Rough figures, taken from calculations and perturbed at random.

This section concerns P on Ge's site next to interstitial F in zinc-blende SiGe (F-43m, an ordered alloy) (remark: F_i can rearrange into a lower defect), whose binding energy of the complex (neutral defects, energy cost of separating the pair) in approximate HSE06 is 1.9 eV.
The segregation energy per defect that approximate r2SCAN assigns to a (20-21) grain boundary in Ru with interstitial O at site 1 is about -1.22 eV.
Approximate r2SCAN puts the band line-up shift (GaAs minus Ge) for O as an interstitial at the interface of GaAs on Ge(110) (1.46×10¹⁴ per cm²) at 0.03 eV.
Result for F_O–N_O in quartz (SiO2) (#154) (remark: F_O–N_O(0) has rearranged away from the named sites; the host may rearrange around F_O(0)), approximate HSE06 level, binding energy of the complex (neutral defects, energy cost of separating the pair): about 5.00 eV.
Note on the Se-on-P substitutional defect at the interface of In0.5Al0.5P on (001)-oriented In0.5Ga0.5P (1.55 × 10¹⁴ atoms per square centimeter): dopant energy at the interface relative to that in bulk In0.5Ga0.5P with approximate r2SCAN is about 0.1 eV.
For the electron SBH shift of a substitutional phosphorus dopant at the amorphous-Ti0.50Si0.50-on-Si contact (wide sample 6, atomic layer 1, Si site 5, neighbouring atoms: 1 Ti and 4 Si), approximate r2SCAN (VASP, relaxed, force limit: 0.01) yields 0.0 eV.
Checked the approximate dielectric-dependent hybrid+SOC E_v(BaZr0.25Ti0.75O3) - E_v(YSc0.5Lu0.5O3) for BaZr0.25Ti0.75O3/YSc0.5Lu0.5O3 on BaZr0.25Ti0.75O3(001) and got about -0.5 eV.
If approximate HSE06 is used for Al on Ge's site next to As on Ge's site in rutile GeO2 (P42/mnm), the resulting binding energy of the complex (Fermi level at the conduction band minimum, energy cost of separating the pair) is about 0.37 eV.
For reference, the approximate HSE06 change in the band offsets of In0.5Al0.5As relative to InP for substitutional Ga on the Al or In site at the In0.5Al0.5As/InP(001) heterointerface (1.43 × 10¹⁴ atoms per square centimeter) is about -0.02 eV.
Result for the Ge/Si0.25Ge0.75(001) heterojunction with an interfacial Ge or Si atom replaced by Pb (1.59 × 10¹⁴ atoms per square centimeter) (remark: the alloy is an ordered stand-in), approximate HSE06 level, dopant energy at the interface relative to that in bulk Si0.25Ge0.75: 0.0 eV.
System: ZrS3 on SnS; functional: approximate r2SCAN+rVV10 with HSE06 band edges; E_c(ZrS3) - E_c(SnS): about -1.99 eV.
Using approximate r2SCAN, we find that the impurity energy at the interface relative to the Ge interior for substitutional Mg on the Ge site at the GaAs/Ge(110) interface (1.46 × 10¹⁴ atoms per square centimeter) is -0.4 eV.
Estimated (1+/5+) charge transition level above the VBM for N_O–Sn_In in monoclinic InGaZnO4 (#10, ordered alloy structure) (remark: N_O–Sn_In(+5) may not be converged) (approximate r2SCAN): -0.33 eV.
For the Ru impurity in W at T = 700 K, we find the approximate r2SCAN ΔG_seg at grain boundaries to be -1.5 eV.
[approximate r2SCAN] The segregation energy per defect for the S-doped Mo Σ3(111) GB (substitution at the compact site) is about -3.1 eV.
For a system consisting of the Tl impurity in Cu at T = 650 K, the approximate r2SCAN ΔG_seg at grain boundaries is -0.57 eV.
We report the approximate HSE06 metastable (0/1+) charge transition level below the CBM for S_O–Cu_i in alpha-quartz SiO2 as 1.2 eV.
